ZnLiHfB glass (atomic ratio Zn:Li:Hf:B = 37:35:12:16); ML-r²SCAN (remark: a learned potential made the glass); density 5.66 g cm⁻³
Al₃In₁₂Ir₁₂Ru₄Pt₃ (space group Pbam), (201) surface plane; ML-r²SCAN+rVV10; surface formation energy 1.94 J/m2
Mg₂SnSiAs₄ (space group I-4), Ni at the Sn position (NiSn), optimal growth conditions for forming the defect; ML-r²SCAN+rVV10 with HSE06 band edges (remark: further charges may be stable); formation energy ΔE_f with the Fermi level at the center of the bandgap 2.19 eV
Ir(001) on TiSi-ended Ti5Si3(0001) (Mn5Si3 structure); ML-r²SCAN+rVV10 (remark: this method failed a lab check); W_sep 5.55 J/m2